Machine-learning estimates, not calculations

| Crystal | System | Theory | Result |
|---|---|---|---|
| diamond-cubic Ge | Cl occupying one Ge site and a single Sb atom replacing Ge on neighbouring sites | ML-predicted HSE06 | fixed-charge binding energy (q = +1) 0.88 eV |
| In0.5Ga0.5As, with In and Ga in alternate (001) planes (the real alloy is mostly random) | vacancy on the In site paired with an extra, interstitial Li atom | ML-HSE06 | binding energy (positive if they attract) (between neutral defects) 1.17 eV |